compound  method  remark  n-type Schottky barrier [eV]
YIn3 deposited on O-terminated diamond(111)  ML-r²SCAN with HSE06 band edges  this method failed a lab check  4.43
AuSb2 deposited on Ge(001)  ML-r²SCAN with HSE06 band edges  this method failed a lab check  0.61
Hf on GaN(0001)  ML-r²SCAN with HSE06 band edges  this method failed a lab check  1.18
Ti3AlC2 deposited on β-Ga2O3(100)  ML-r²SCAN with HSE06 band edges  this method failed a lab check  0.02
NbCrN deposited on SiGe(110)  ML-r²SCAN with HSE06 band edges  this method failed a lab check  0.65
YCo5 deposited on AlP(110)  ML-r²SCAN with HSE06 band edges  this method failed a lab check  0.56
Rh2Si on GaN(10-10)  ML-r²SCAN with HSE06 band edges  this method failed a lab check  1.16
VSb2 deposited on α-Ga2O3(0001)  ML-r²SCAN with HSE06 band edges  this method failed a lab check  1.48
CoGa3 deposited on CdS(0001)  ML-r²SCAN with HSE06 band edges  this method failed a lab check  0.15
TiSb2 on diamond(110)  ML-r²SCAN with HSE06 band edges  this method failed a lab check  4.21
Ag3Sn on CdSe(10-10)  ML-r²SCAN with HSE06 band edges  this method failed a lab check  0.02
Pd2B deposited on ZnO(000-1)  ML-r²SCAN with HSE06 band edges  this method failed a lab check  0.22
Ta2C deposited on Ge(111)  ML-r²SCAN with HSE06 band edges  this method failed a lab check  0.52
PdGa5 on c-BN(001)  ML-r²SCAN with HSE06 band edges  this method failed a lab check  3.22
Pt7Cu deposited on Si(111), with interfacial B  ML-r²SCAN with HSE06 band edges  this method failed a lab check  0.80
NiSb deposited on 4H-SiC(000-1)  ML-r²SCAN with HSE06 band edges  this method failed a lab check  1.52